Machine-learning estimates for possibly hypothetical materials.

ML-r2SCAN+rVV10 run on Sc6SiO4(130) surface (space group Cmcm, no. 63) finished: surface energy per unit area = 1.30 J/m²
ML-r²SCAN run on AsTeO4Br (space group I4/mmm), (105) surface finished: surface energy per unit area = 0.21 J/m²
ML-r²SCAN run on Zr2TaW3(0001) surface (space group P-3m1, no. 164) finished: surface energy per unit area = 2.56 J/m²
ML-r²SCAN run on Sr3Bi4 (space group Cmcm), (113) surface finished: surface energy per unit area = 0.45 J/m²